At the ML-r2SCAN+rVV10 level, rhombohedral N$_3$Y$_4$ [R$\bar{3}$m] shows an elastic stiffness constant C$_{11}$ of 260 GPa.

At the ML-r²SCAN level, orthorhombic Al$_2$NiYb [Cmcm] shows an elastic stiffness constant C$_{11}$ of 144 GPa.

According to ML-r2SCAN+U, monoclinic Ba$_2$MgO$_3$ [Cc] has an elastic stiffness constant C$_{11}$ of 120 GPa.

According to ML-r²SCAN, Rb3PdF7 [P4/mbm] has an elastic stiffness constant C$_{11}$ of 46 GPa.